Values estimated by a neural network for real and hypothetical materials (not first-principles results).

At the ML-r²SCAN level, BiPd2Rh [P4/mmm, no. 123] shows a reflectance at the local minimum of the reflection spectrum of 59 %.

At the ML-r²SCAN level, SrAu2In5 [Immm] shows a reflectance at the local minimum of the reflection spectrum of 67 %.

At the ML-r²SCAN level, Al3La3Pd6Ru2V3 [P3m1, no. 156] shows a reflectance at the local minimum of the reflection spectrum of 51 %.

According to ML-r²SCAN, CaInCuGa [F-43m] has a reflectance at the local minimum of the reflection spectrum of 53 %.

According to ML-r²SCAN, Au3Co3La8Rh [R-3m, no. 166] has a reflectance at the local minimum of the reflection spectrum of 47 %.

According to ML-r²SCAN, Cu2Ir6Ni [Immm, no. 71] has a reflectance at the local minimum of the reflection spectrum of 69 %.

At the ML-r2SCAN+rVV10 level, Lu3PdSe2 [Immm, no. 71] shows a reflectance at the local minimum of the reflection spectrum of 25 %.

At the ML-r²SCAN level, Ag3Ca2Pd4Zn [P-4m2, no. 115] shows a reflectance at the local minimum of the reflection spectrum of 49 %.

At the ML-r²SCAN level, AlBi4Ca2Cu3 [P-4m2, no. 115] shows a reflectance at the local minimum of the reflection spectrum of 47 %.

According to ML-r²SCAN, Ge2IrMg2Rh3 [C2/m, no. 12] has a reflectance at the local minimum of the reflection spectrum of 45 %.

At the ML-r²SCAN level, Ge2In3NiTi3 [I4mm, no. 107] shows a reflectance at the local minimum of the reflection spectrum of 48 %.

At the ML-r²SCAN level, AlIn3Mg4 [P4/mmm, no. 123] shows a reflectance at the local minimum of the reflection spectrum of 75 %.

According to ML-r²SCAN, CuLaNiY [Pm-3m, no. 221] has a reflectance at the local minimum of the reflection spectrum of 43 %.

According to ML-r²SCAN, Ca2Ge2In [P4/mbm, no. 127] has a reflectance at the local minimum of the reflection spectrum of 47 %.

At the ML-r²SCAN level, Ir2La3Pt [P-1, no. 2] shows a reflectance at the local minimum of the reflection spectrum of 48 %.

According to ML-r²SCAN, Mn5Ti4Zr [P4/mmm, no. 123] has a reflectance at the local minimum of the reflection spectrum of 42 %.